Formula & Space group & Case & Method & Remark & Result \\
\hline
Mg0.57Si0.32Ti0.11O0.988N0.295 glass & - & - & ML-r2SCAN & a learned potential made the glass & formation energy per atom (ΔE_f) -2.50 eV atom⁻¹ \\
La7Te78S15 glass & - & - & ML-r²SCAN+rVV10 & a learned potential made the glass & density 5.42 g/cm³ \\
Sc4Al3Cr2Si5 & P4/mmm, tetragonal & - & ML-r2SCAN & - & estimated band-gap energy 0.00 eV \\
Ir2ZnP & Cmcm, orthorhombic & (010) face & ML-BEEF-vdW, on RPBE's structures & - & energy of adsorption E_ad of oxygen at the BEEF-vdW level 0.31 eV \\
MgPtO3 & Im-3, cubic & - & ML-r2SCAN & - & r2SCAN electronic dielectric constant 6.38 \\
monolayer zirconium triselenide contacted by Td-MoTe2 & - & - & ML-r²SCAN+rVV10 & - & unrelaxed work of adhesion 0.31 J/m² \\
Hf2TaV3O14 & R-3, rhombohedral & - & ML-r²SCAN+U & - & effective mass of a hole (m*_h) 7.2 m0 \\
Rb2LaAcO4 & P2/m & - & ML-r2SCAN & - & average electron effective mass 0.58 m0 \\
Th2ZrNbAg2 & Immm, orthorhombic & - & ML-r²SCAN, quasi-harmonic to first order & - & mean linear thermal expansion coefficient at room temperature from r2SCAN 9.5 10⁻⁶/K \\
amorphous Al0.7As0.3O1.8 on SiGe & - & - & ML-r²SCAN with hybrid band edges & a learned potential made the glass; this method failed a lab check & conduction band offset (Al0.7As0.3O1.8 relative to SiGe) 1.57 eV \\
Ga0.6875In0.3125P/AlP0.3125As0.6875 heterostructure on a (001) GaAs substrate & - & - & ML-HSE06 + SOC & this method failed a lab check & conduction band offset E_c(AlAs0.6875P0.3125) − E_c(In0.3125Ga0.6875P) -0.28 eV \\
bismuth scandate/barium germanate heterostructure on a (001) La0.5Bi0.5InO3 substrate & - & - & an ML model of a dielectric-dependent hybrid + SOC & this method failed a lab check & valence band offset E_v(BiScO3) − E_v(BaGeO3) 0.56 eV \\
calcium ferrite-type SrSc2O4 & - & substitutional Cl impurity at the O site (ClO) & ML-r²SCAN with HSE06 band edges & further charges may be stable & charge-state transition level (+/0) referenced to the VBM 4.94 eV \\
palladium (111) in contact with boron oxide (01−11) & - & - & ML-r²SCAN+rVV10 with HSE06 band edges & - & Φ_Bn 3.77 eV \\
La2SiNbN5 & Cmc21, orthorhombic & - & ML-HSE06 & - & estimated band-gap energy 1.38 eV \\
GaAlAs2 & I-42d & Sn on Ga's site, in the growth that favours it most & ML-r²SCAN with HSE06 band edges & further charges may be stable & defect formation enthalpy with the Fermi energy at midgap 0.39 eV \\
Zr3InN & Pm-3m & - & ML-r²SCAN, quasi-harmonic to first order & - & mean linear thermal expansion coefficient at room temperature from r2SCAN 6.3 10⁻⁶/K \\
BiPaS4 & C2/m, monoclinic & - & ML-r²SCAN+rVV10 & - & effective mass of a hole (m*_h) 0.89 m0 \\
Fe47Nb29Ni12N12 glass & - & - & ML-r2SCAN & a learned potential made the glass; the modulus is about 15% above a fully relaxed glass's & Young modulus 144 GPa \\
BaSrSiO4 & P21/m & (10-1) surface & ML-r²SCAN+rVV10 & - & ionization energy 4.30 eV \\
AlTiW2O6 & R3, rhombohedral & - & ML-r²SCAN+U & - & compression modulus 212 GPa \\
cubic potassium oxide (111)/cubic scandium oxide (110) heterojunction & - & - & ML-r²SCAN+rVV10 with HSE06 band edges & - & valence band offset E_v(K2O) − E_v(Sc2O3) 1.48 eV \\
Zr6Pd7Ag16 & Fm-3m, cubic & neutral Pd vacancy (VPd), μ_Pd at the Pd-rich limit & ML-r2SCAN & - & energy of formation 1.50 eV \\
gallium nitride (10-10) with a PtZn overlayer & - & - & ML-r2SCAN & - & energy per unit interface area 1.65 J/m² \\